Learned estimates of DFT results for real and hypothetical materials

When antisite Cl on the Al sublattice in triclinic Al₈O₇Cl₈ (space group P1̄, No. 2) (at the chemical potential limit most favorable to the defect) is calculated with ML-r2SCAN with HSE06 band edges (remark: further charges may be stable), the formation energy with the Fermi level at midgap is 2.99 eV.

We ran ML-r2SCAN with HSE06 band edges on Al on the Si site in hexagonal silicon carbide (space group P6₃mc, No. 186) (at the chemical potential limit most favorable to the defect) (remark: further charges may be stable) and found that its formation energy with the Fermi level at midgap is 0.66 eV.

When interstitial Zr in HfZrSc2O7 (space group C2/m) (in the growth that favours it most) is calculated with ML-r2SCAN with HSE06 band edges (remark: further charges may be stable), the formation energy with the Fermi level at midgap is -1.69 eV.

When La on the Li site in trigonal LiAsTeO₆ (space group P312, No. 149) (at the chemical potential limit most favorable to the defect) is calculated with ML-r2SCAN with HSE06 band edges (remark: further charges may be stable), the formation energy with the Fermi level at midgap is 1.11 eV.

We ran ML-r2SCAN with HSE06 band edges on a Te-site vacancy in trigonal Sb₄SiTe₇ (space group P3̄m1, No. 164) (at the chemical potential limit most favorable to the defect) (remark: further charges may be stable) and found that its formation energy with the Fermi level at midgap is 1.30 eV.

We ran ML-r2SCAN+rVV10 with HSE06 band edges on Sb on Te's site in InSiTe3 (space group C2/m) (in the growth that favours it most) (remark: further charges may be stable) and found that its formation energy with the Fermi level at midgap is 0.95 eV.

We ran ML-r2SCAN with HSE06 band edges on In on a lattice site in cubic germanium (space group Fd3̄m, No. 227) (at the chemical potential limit most favorable to the defect) (remark: further charges may be stable) and found that its formation energy with the Fermi level at midgap is 0.62 eV.

When Co vacancy in Na14Mg2Co7SeS15 (space group P21) (in the growth that favours it most) is calculated with ML-r2SCAN+rVV10 with HSE06 band edges (remark: further charges may be stable), the formation energy with the Fermi level at midgap is 0.88 eV.

We ran ML-r2SCAN+rVV10 with HSE06 band edges on Li on the Cd site in rhombohedral Cd₄MgTe₅ (space group R3m, No. 160) (at the chemical potential limit most favorable to the defect) (remark: further charges may be stable) and found that its formation energy with the Fermi level at midgap is 0.17 eV.

When Ge on the Se site in orthorhombic Be₂ZnSe₃ (space group Fdd2, No. 43) is calculated with an ML model of the study of a defect (r2SCAN, against HSE06's band edges, with one trapped carrier's self-interaction removed) (remark: further charges may be stable), the defect formation energy (DFE) with EF at the center of the band gap, under defect-favoring growth conditions is 2.41 eV.

We ran an ML model of the study of a defect (r2SCAN, against HSE06's band edges) on F on the O site in trigonal SnTi₂O₆ (space group P3̄1m, No. 162) (remark: further charges may be stable) and found that its defect formation energy (DFE) with EF at the center of the band gap, under defect-favoring growth conditions is -1.13 eV.

We ran ML-r2SCAN with HSE06 band edges on N on the O site in monoclinic Nb₂Sr₄O₉ (space group P2₁/c, No. 14) (at the chemical potential limit most favorable to the defect) (remark: further charges may be stable) and found that its formation energy with the Fermi level at midgap is 1.65 eV.

When N on the Se site in kesterite SnZnCuAgSe₄ (at the chemical potential limit most favorable to the defect) is calculated with ML-r2SCAN+rVV10 with HSE06 band edges (remark: further charges may be stable), the formation energy with the Fermi level at midgap is 3.17 eV.

We ran an ML model of the study of a defect (r2SCAN+rVV10, against HSE06's band edges) on Te on Sn's site in Sn3O4 (space group P21/c) (remark: further charges may be stable) and found that its defect formation energy (DFE) with EF at the center of the band gap, under defect-favoring growth conditions is 1.50 eV.

When interstitial H in Al2WO6 (space group P-31m) is calculated with an ML model of the study of a defect (r2SCAN, against HSE06's band edges, with one trapped carrier's self-interaction removed) (remark: further charges may be stable), the defect formation energy (DFE) with EF at the center of the band gap, under defect-favoring growth conditions is -0.08 eV.

When interstitial Bi in Rb2Bi4Se7 (space group P21/m) (in the growth that favours it most) is calculated with ML-r2SCAN+rVV10 with HSE06 band edges (remark: further charges may be stable), the formation energy with the Fermi level at midgap is 0.71 eV.